Machine-learning estimates, not calculations

Formula  Method  Remark  Separation work [J/m^2]
Al(110)/KHoS<sub>2</sub>(10-14)  ML-predicted r2SCAN+rVV10  this method failed a lab check: work of separation  0.89
Pm-3m LaPb3(110) on R-3m Sr2NI(0001)  ML-predicted r2SCAN+rVV10  this method failed a lab check: work of separation  0.52
Pt(111)/Ru<sub>7</sub>B<sub>3</sub>(0001)  ML-predicted r2SCAN+rVV10  -  4.59
Ho<sub>2</sub>O<sub>3</sub>(110)/MoSe<sub>2</sub>(0001)  ML-predicted r2SCAN+rVV10  -  0.44